compound & symmetry & functional & bulk modulus [GPa] \\
\hline
BeSiB2N4 & Cc, #9 & ML-r²SCAN & 306 \\
Bi4FeW & P-6m2, #187 & ML-r²SCAN & 45.5 \\
Sr2PdGa2P3 & P63/mmc & ML-r²SCAN & 72 \\
AuCuTi2 & P4/nmm, #129 & ML-r²SCAN & 151 \\